Estimated by a model fitted to DFT

| Formula | Symmetry | System | Method | Remark | Result |
|---|---|---|---|---|---|
| germanium | - | Lu atom occupying a Ge site next to Zn at a Ge site | surrogate HSE06 | shallow levels aren't counted | transition level above valence band (0/-1) 0.17 eV |
| monoclinic HfO2 | P21/c | Li_i interstitial next to interstitial N | ML-predicted HSE06 | shallow levels aren't counted | (+3/+2) level measured from the valence band maximum 1.79 eV |
| 4H-SiC | - | substitutional P on the Si site adjacent to a single Cl atom replacing Si | ML-predicted HSE06 | shallow levels aren't counted | ε(0/-1) − E_V 2.74 eV |
| wurtzite AlN | P63mc | single Si atom replacing N directly beside Ga at a site normally held by Al | surrogate HSE06 | shallow levels aren't counted | thermodynamic +3/+2 level above the valence band 1.06 eV |
| β-Si3N4 | - | one Zr atom in place of a host Si atom in the first coordination shell of the Mn_i defect | ML-estimated HSE06 | shallow levels aren't counted | -2/-3 charge-state transition energy above the VBM 5.67 eV |
| ZB GaAs | - | C_Ga-Hf_Ga pair | ML-HSE06 | shallow levels aren't counted | position of the +2/0 level above the VBM 0.88 eV |
| α-quartz SiO2 | - | nearest-neighbor pair of a Te atom occupying an O site and Be replacing a Si atom | ML-estimated HSE06 | shallow levels aren't counted | E(+2/+1) − E_VBM 1.63 eV |
| silicon | - | O on Si's site next to Pd on Si's site | estimated HSE06 | shallow levels aren't counted | 0/-1 level, VBM-referenced 0.9 eV |
| wurtzite GaN | - | Sr_Ga-V_Ga complex | ML-HSE06 | shallow levels aren't counted | +2/+1 ionization level above the VBM 0.35 eV |
| rutile GeO2 | - | Li_Ge-N_i pair | estimated HSE06 | shallow levels aren't counted | ε(+1/0) above the valence band maximum 1.15 eV |
| diamond | - | Ag_C-Li_i complex | ML-HSE06 | shallow levels aren't counted | location of ε(+1/0) above the valence band edge 0.72 eV |
| α-Al2O3 | - | vacancy of O next to interstitial Cu | ML-HSE06 | shallow levels aren't counted | position of the 0/-1 level above the VBM 6.95 eV |